Estimated by a model fitted to DFT

{"formula": "magnesium monoxide", "case": "(Cu_{Mg} + H_{i}) complex", "xc": "ML-predicted HSE06", "remark": "shallow levels aren't counted", "(+1/+2) CTL below the CBM [eV]": 6.04}
{"formula": "β-gallium sesquioxide", "sg": "C2/m", "case": "(Li_{Ga} + Cl_{i}) complex", "xc": "surrogate HSE06", "remark": "shallow levels aren't counted", "donor ionization energy (0/+1) [eV]": 2.95}
{"formula": "4H-SiC", "sg": "P63mc", "case": "Pd on C's site next to a vacancy of Si", "xc": "estimated HSE06", "remark": "shallow levels aren't counted", "(−1/0) CTL below the CBM [eV]": 1.36}